## intermetallic Zr2CrPt (space group Ama2, orthorhombic)
ML-DFT (r2SCAN) results
mean sound speed: 2.61 km s⁻¹

## Na4Ca3Zn (space group P4/mmm)
ML-DFT (r2SCAN) results
mean sound speed: 2.33 km s⁻¹

## Au2SiSe3 (space group Cmc21, orthorhombic)
ML-r²SCAN+rVV10 results
mean sound speed: 1.46 km s⁻¹

## In6GeTe3 (space group P21/m)
ML-DFT (r2SCAN) results
mean sound speed: 1.65 km s⁻¹

## AlZn6GaAu4 (space group P4/mmm)
ML-DFT (r2SCAN) results
mean sound speed: 1.59 km s⁻¹

## Rh5Al2 (space group I4/mmm)
ML-DFT (r2SCAN) results
mean sound speed: 3.59 km s⁻¹

## In6Cu2NiHgO16 (space group P42mc)
ML-DFT (r2SCAN) results
mean sound speed: 3.15 km s⁻¹

## Nd2Ni12N7 (neodymium nickel nitride) (space group P-6, hexagonal)
ML-DFT (r2SCAN) results
mean sound speed: 3.40 km s⁻¹

## Bi3V2As3O14 (space group R-3m)
ML-r²SCAN+U results
mean sound speed: 2.97 km s⁻¹

## YMn6Fe3Si19 (yttrium manganese iron silicide) (space group C2/m, monoclinic)
ML-DFT (r2SCAN) results
mean sound speed: 5.55 km s⁻¹

## CaLaAuSe2S (space group Cmcm, orthorhombic)
ML-r²SCAN+rVV10 results
mean sound speed: 2.09 km s⁻¹

## La7Ga3N2 (lanthanum gallium nitride) (space group I4/mmm, tetragonal)
ML-r²SCAN+rVV10 results
mean sound speed: 2.49 km s⁻¹